Crystal	Space group	Method	Result
triclinic LaSm3Au2O9	P-1	ML-r2SCAN meta-GGA	r2SCAN electronic dielectric constant 5.1
orthorhombic YHf2NiO8	P2_12_12_1	ML-r2SCAN and HSE06	electronic dielectric constant 5.4
monoclinic K2NaGa3Cl8F4	Cc	ML-r2SCAN meta-GGA	r2SCAN electronic dielectric constant 2.3
PaAuS3Cl12	P21/c	ML-HSE06 hybrid DFT	electronic dielectric constant 3.4